About these data: all values are estimated by a machine-learned model of the named method and are neither calculated nor measured. Some random noise has been added.

Within the ML-r2SCAN approximation, the best-site segregation energy for the Bi_Si substitutional defect at the interface that SiGe(001) forms with ZrPt3 (remark: an idealized interface) takes the value 0.1 eV.
We report the ML-HSE06 E_bind (isolated defects minus complex) for neutral pair from neutral constituents for Bi_Si-Ca_Si in diamond cubic silicon as 1.8 eV.
The value we adopt for the ML-HSE06 pair binding energy (neutral defects, isolated defects minus complex) of the H<sub>i</sub>–Sr<sub>Al</sub> pair in corundum (Al<sub>2</sub>O<sub>3</sub>) is about 5.89 eV.
With the ML-r2SCAN functional, the bulk-to-interface transfer energy (dopant energy at the best interface site minus that in the semiconductor) for Pt3Si (cementite type) on Ge(111) with phosphorus at a site normally held by Ge at the interface (remark: an idealized interface) works out to -1.4 eV.
The entry for Te at a substitutional site next to Li at a substitutional site in α-Ge records the ML-HSE06 Eb for neutral pair from neutral constituents (> 0 is attractive) as about 2.8 eV.
We consider Ga-site In paired with Ga-site Re in GaAs, for which the ML-HSE06 E_b (neutral defects, > 0 is attractive) is 0.3 eV.
Applied to Be on Si's site next to interstitial N in 4H-SiC (P63mc), ML-HSE06 gives the binding energy (positive if they attract) (between neutral defects) as 2.2 eV.
For the segregation energy per dopant atom of substitutional bismuth at the TiPt3/Si(111) interface (remark: an idealized interface), ML-r2SCAN yields about -1.79 eV.
Going by ML-HSE06, the complex binding energy (neutral pair from neutral constituents, positive means attraction) for a Cd atom occupying a Si lattice site complexed with a Ge vacancy defect in zincblende SiGe (an ordered alloy) should be 1.69 eV.
When a substitutional germanium atom at the buried interface of Er5Si3-covered Si(111) (remark: an idealized interface) is treated with ML-r2SCAN, the interface segregation energy (lowest-energy interface site minus semiconductor bulk site) is -0.2 eV.
The relaxed work of separation (cost per unit area of detaching the film, with the impurity on the more favourable face) that ML-r²SCAN+rVV10 assigns to Ga(010) bonded to FeB-type TiSi(001) with 1.1e15 carbon atoms per square centimetre in between (remark: this method has passed no lab check, and failed one on pairs that react) is about 1.6 J/m^2.
Based on ML-r²SCAN+rVV10, the relaxed work of separation for an interface holding a sheet density of 1.2e15 fluorine atoms per cm² between Cu(111) and tugarinovite-type MoO2(-101) (remark: this method has passed no lab check, and failed one on pairs that react) is estimated at 2.1 J/m^2.
According to ML-r2SCAN, the segregation energy per atom (most stable interface position minus a position inside the semiconductor) for an extra sulfur atom between lattice sites at the junction of Nb3Ge and Ge(110) (remark: an idealized interface) equals -2.18 eV.
The ML-HSE06 value of the incremental interstitial binding energy for an extra chlorine atom between lattice sites held at a complex of one vacancy and one Se on adjoining lattice sites in diamond cubic elemental silicon (remark: all defects neutral) is about 4.02 eV.
For a substitutional Pd impurity at the Ge site neighboring an interstitial Sc atom (Pd_Ge–Sc_i) in zinc-blende SiGe (F-43m, cubic, ordered alloy), the pairing energy for neutral pair from neutral constituents (energy released on pairing) at the ML-HSE06 level of theory is 1.9 eV.
The ML-HSE06 number for the total cluster binding energy of a vacant site bordered by two C and one As in substitutional positions in α-Ge (remark: all defects neutral) is 1.9 eV.
